Output of a DFT surrogate for known or invented materials.

We ran ML-r²SCAN on titanium cadmium plutonium oxide (TiCdPu2O8) (#65) and found that its volume is 13.4 Å³/atom.